TiSn2P2SeS(001) surface (Pnma) by ML-r2SCAN -> *H2O adsorption energy ΔE from r2SCAN -0.28 eV
strontium lanthanum cobalt arsenide SrLaCoAs2 (C2/m), (001) facet by ML-RPBE -> S adsorption energy (RPBE) -1.64 eV